Estimates, from a fitted model

Columns: ML-estimated static dielectric constant; ML-estimated volume per atom [Å³]; ML-estimated formation enthalpy [eV/atom]; ML-estimated thermal conductivity [W/(cm K)]
BaSiSnTe₅ is 16 35.3 -0.67 0.0055
DyMnS3 is 19 19.79 -1.63 0.0143
In(LaO2)3 is 16 16.39 -3.29 0.0336
NaDyZrO4 is 19 13.61 -3.44 0.0236
NO₂PSr is 10 13.61 -2.46 0.0270
S₁₅Sr₅Ta₄ is 39 22.9 -1.66 0.0078
Ba₃NiO₁₁Ta₂Ti is 28 13.18 -3.13 0.0189
LiTa₀.₄₄Nb₀.₅₆O₃ is 42 10.55 -2.86 0.0375
Ge₅H₅NaO₅P₂ is 9 14.76 -0.90 0.0172
Na0.18Li2.82Sb is 13 19.21 -0.69 0.0270
Nd₆O₅S₈Ti₂ [P2₁/m] is 29 18.91 -2.78 0.0135
Ca₃O₉Ta₂Zn is 29 12.14 -3.14 0.0198
Sr2NbRh3O9 is 16 11.96 -2.09 0.0302
NaNbO₄Zn is 13 12.41 -2.45 0.0176
Rb6NiTe4 [P63mc] is 7.5 42.0 -0.96 0.0068
NiSc₂Se₄ is 19 21.3 -1.43 0.0205
Ca₁₁NbO₃₀P₆Sc is 11 12.82 -3.27 0.0237
CdNaNbO₇Rh₂ is 18 11.51 -1.74 0.0223
Bi₁₂S₂₀Ti is 80 24.7 -0.42 0.0067
Ba2LaSbTe6 is 27 36.3 -1.31 0.0051
NaLiMoO4 is 6.1 13.09 -2.23 0.0243
Ca₂MnO₇Se₂ is 9 14.41 -2.12 0.0189
Cl₁₀Cs₄Pd₃ is 5.2 32.2 -1.50 0.0078
PbCo₀.₃Ge₀.₇O₃ is 22 14.56 -1.52 0.0166